Fe4Cu3Bi6Rh4O24 (P21/c, No. 14) by ML-r2SCAN+U (remark: without LO-TO splitting) -> highest zone-center phonon frequency 676 cm⁻¹